Estimated by a model fitted to DFT

crystal & theory & remark & interfacial work of separation [J m⁻²] \\
\hline
cubic YP(100) on top of monoclinic ZrSe$_{3}$(001) & ML-estimated r2SCAN+rVV10 & this method failed a lab check: work of separation & 0.55 \\
hexagonal MoN(11$\bar{2}$0) on top of rhombohedral NaBiO$_{3}$(0001) & ML-estimated r2SCAN+rVV10 & this method failed a lab check: work of separation & 5.09 \\
Pnma Nb2C(100) on Fm-3m KI(110) & ML-estimated r2SCAN+rVV10 & this method failed a lab check: work of separation & 0.87 \\
tetragonal YSi$_{2}$(103) on top of cubic MgAg(100) & ML-estimated r2SCAN+rVV10 & - & 1.72 \\
CuZn(110) on LaScO3(100) (orthorhombic perovskite structure) & ML-estimated r2SCAN+rVV10 & this method failed a lab check: a work of adhesion's change between two substrates & 1.06 \\
bcc Cs(110) on top of monoclinic Ir$_{4}$Si$_{5}$(001) & ML-estimated r2SCAN+rVV10 & - & 1.13 \\
fcc Cu(100) on top of rhombohedral CaPtF$_{6}$(12$\bar{3}$2) & ML-estimated r2SCAN+rVV10 & this method failed a lab check: work of separation & 0.93 \\
cubic SrMg(110) on top of hexagonal Ru$_{2}$B$_{3}$(10$\bar{1}$0) & ML-estimated r2SCAN+rVV10 & - & 2.62 \\
hexagonal Hf(0001) on top of cubic Laves phase LuIr$_{2}$(111) & ML-estimated r2SCAN+rVV10 & - & 6.01 \\
monoclinic SrBiO$_{3}$(010) on top of B3 AlSb(110) & ML-estimated r2SCAN+rVV10 & - & 2.34 \\
γ-Ni(100) on top of tetragonal Nb$_{3}$B$_{2}$(111) & ML-estimated r2SCAN+rVV10 & - & 4.71 \\
tetragonal Ni$_{3}$P(110) on top of cubic LaTe(100) & ML-estimated r2SCAN+rVV10 & - & 1.84 \\
tetragonal CoPt(001) on top of tetragonal Bi$_{2}$O$_{2}$Se(101) & ML-estimated r2SCAN+rVV10 & this method failed a lab check: work of separation & 1.87 \\
Immm V3B4(001) on I4/mcm Ta2B(001) & ML-estimated r2SCAN+rVV10 & - & 6.16 \\
Pm-3m Pd3Sn(100) on Pm-3m LuPd(110) & ML-estimated r2SCAN+rVV10 & - & 3.73 \\
Sc(0001) on Ta-ended TaN(10−12) (tungsten carbide structure) & ML-estimated r2SCAN+rVV10 & this method has passed no lab check, and failed one on pairs that react & 3.41 \\